Estimated by a model fitted to DFT

Crystal & Case & Functional & Pair binding energy (energy released on pairing) for neutral defects [eV] \\
\hline
monoclinic HfO2 & Lu–N complex (Lu_Hf–N_O) & ML-estimated hybrid DFT (HSE06) & 1.63 \\